formula	space group	functional	estimated smallest valence-to-conduction band separation at the same k-point [eV]
Bi2P4O13	C2221	ML-r2SCAN meta-GGA	5.29
YPdScSe$_3$ (yttrium palladium scandium selenide)	#63	ML-r2SCANh	1.06
NaBa$_3$SbS$_6$	#167	ML-r2SCAN+rVV10	1.55
GaZrVO$_6$ (gallium zirconium vanadium oxide)	#2	ML-HSE06 hybrid DFT	3.99